Calculated results with some random noise added

At the approximate HSE06 level, the F_C-V_Si complex in 4H-SiC shows a ε(+1/0) referenced to the valence band edge of 1.91 eV.
According to approximate HSE06, C on the O site in polar orthorhombic HfO2 has a +3/+2 ionization level above the VBM of 3.25 eV.
At the approximate HSE06 level, Al occupying one Ga site directly beside one Ca atom in place of a host Ga atom in wurtzite GaN (space group P63mc) shows a ε(0/-1) − E_V of 0.42 eV.
At the approximate HSE06 level, a complex of the Al vacancy and a H atom at an interstitial site in α-Al2O3 shows a transition level above valence band (0/-1) of 1.8 eV.
At the approximate HSE06 level, the 1NN complex of the V_N defect with one B atom in place of a host Al atom in wurtzite AlN (space group P63mc) (remark: B_Al–v_N can rearrange into a lower defect) shows a +3/+2 level, VBM-referenced of 1.28 eV.
According to approximate HSE06, a complex of the F interstitial and the Si_Zr substitutional defect at nearest-neighbour separation in monoclinic ZrO2 (space group P21/c) (remark: Si_Zr–F_i(+1) can rearrange into a lower defect; Si_Zr–F_i can rearrange into a lower defect; the host may rearrange around Si_Zr–F_i(+1); the host may rearrange around Si_Zr–F_i(+2)) has a thermodynamic charge transition level (+2/+1) from the valence band of 0.64 eV.